# Output of a DFT surrogate for known or invented materials (not calculations)

Q: What does ML-r2SCAN+rVV10 with HSE06 band edges give for C(111) (diamond structure) covered by Nb(110)?
A: The electron barrier is 4.03 eV.